These calculated values have been blurred a little, so none is exact

compound  space group  system  theory  remark  ε(0/-2) measured down from the conduction band edge [eV]
rhombohedral LaAlO3  R-3c  complex of Mg replacing an Al atom and a vacancy on the Al site  approximate HSE06  the host may rearrange around Mg_Al–v_Al(0)  4.45